Estimates, from a fitted model

For each compound: ML-estimated work function [eV]; ML-estimated Debye temperature θ_D [kelvin]; ML-estimated heat conductivity [W/(m K)]
LuIn₆ 4.04 159 37.1
Ga₃Te₇ 4.91 197 0.97
dysprosium monoselenide (DySe) 2.96 217 20.8
CuCSGe 4.89 298 3.80
SbTeBr 5.12 148 1.04
W₀.₉Mo₀.₁C 4.94 666 89
Ta₀.₉₉Nb₀.₀₁ 4.39 253 59
SnH₅CS₃N₂ 5.00 225 1.34